Mn3AlN [Pm-3m, No. 221], ML-estimated atomic volume: 11.97 Å³ (RT)

DyYb3Fe4O12, ML-estimated atomic volume: 11.26 Å³ (RT)

MnCuOsO, ML-estimated atomic volume: 12.49 Å³ (RT)

Cs5V5FeO13F6, ML-estimated atomic volume: 17.68 Å³ (RT)

KVTeS6, ML-estimated atomic volume: 24.5 Å³ (RT)

Sr4Sm6O13, ML-estimated atomic volume: 16.51 Å³ (RT)

CrSCF11 [P21/c, No. 14], ML-estimated atomic volume: 14.15 Å³ (RT)

Pt0.03Pd0.97, ML-estimated atomic volume: 15.66 Å³ (RT)

LaNdO3, ML-estimated atomic volume: 15.94 Å³ (RT)

Ca2Cu2MoF12, ML-estimated atomic volume: 13.75 Å³ (RT)

Cs2EuGe5SN6, ML-estimated atomic volume: 18.58 Å³ (RT)

TlLiTe, ML-estimated atomic volume: 27.9 Å³ (RT)